Machine-learning estimates for materials that may not exist (not first-principles results).

Calculations on IrKO4 (I41/a) with ML-HSE06 yield a clamped-ion dielectric permittivity ε(∞) of 3.21.